{"formula": "Li7NbN4", "sg": "P42/nmc", "case": "(201) surface, from the bulk band edges", "xc": "ML-DFT-HSE06", "ionization potential [eV]": 4.24}
{"formula": "NaLa2IO6", "sg": "P21/c", "case": "(10-1) surface, from the bulk band edges", "xc": "ML-DFT-HSE06", "ionization potential [eV]": 5.81}